Approximate values from a learned model for possibly hypothetical materials (not first-principles results)

- Sr3Sn on amorphous HfO2: ML-r2SCAN (remark: a learned potential made the glass) unrelaxed W_sep 2.51 J/m^2
- a-In0.5Ga0.35Mg0.11Zn0.04O1.425: ML-r2SCAN+rVV10 (remark: a learned potential made the glass) Young's modulus (Y) 111 GPa
- junction between gallium arsenide and In0.3125Ga0.6875As0.5P0.5, strained to Ge (110): ML-HSE06 with spin–orbit coupling (remark: this method failed a lab check) conduction band discontinuity ΔEc (positive if higher in In0.3125Ga0.6875As0.5P0.5) 0.00 eV
- Zn3SnN (space group Pm-3m), Zn and Sn on each other's sites, charge: 0: ML-r2SCAN close anti-site pair energy 0.87 eV
- Ba2EuPtO6 (space group Fm-3m), (110) surface: ML-r2SCAN workfunction 5.13 eV
- orthorhombic Ru3Te5 (space group Pmn21), (110)-oriented surface: ML-r2SCAN+rVV10 workfunction 4.86 eV
- Hf4Cu3Bi (space group C2/m): ML-r2SCAN estimated bandgap 0.00 eV
- Y2O2S (space group P-3m1), Hf on Y's site: ML-DD-RSH-CAM (remark: further charges may be stable) (0/1-) charge transition level above the VBM 4.69 eV